Estimates for ideal, clean interfaces

Os(0001) on MgWO4(−111) (wolframite structure); ML-r2SCAN+rVV10 (remark: this method failed a lab check: a work of adhesion's change between two substrates); work of interfacial separation per unit area 1.43 J m⁻²
Pnma PdSi(111) on I4/mmm TiAl3(001); ML-r2SCAN+rVV10; interface separation energy 3.37 J m⁻²
MgAl<sub>2</sub>C<sub>2</sub>(0001) covered by NiTiO<sub>3</sub>(0001); ML-r2SCAN+rVV10; interface separation energy 1.65 J m⁻²
CoGa(110) covered by Tm(0001); ML-r2SCAN+rVV10; interface separation energy 3.49 J m⁻²
MnTiO<sub>3</sub>(10-14) covered by Cr<sub>2</sub>AlC(0001); ML-r2SCAN+rVV10 (remark: this method failed a lab check: work of separation); interface separation energy 2.37 J m⁻²
NdOCl(001) covered by ScGe(001); ML-r2SCAN+rVV10 (remark: this method failed a lab check: work of separation); interface separation energy 0.5 J m⁻²
Pm-3m Ti3AlN(100) on Fm-3m HgF2(100); ML-r2SCAN+rVV10 (remark: this method failed a lab check: work of separation); interface separation energy 3.94 J m⁻²
Nb<sub>2</sub>O<sub>5</sub>(100) covered by KDyS<sub>2</sub>(10-14); ML-r2SCAN+rVV10; interface separation energy 0.73 J m⁻²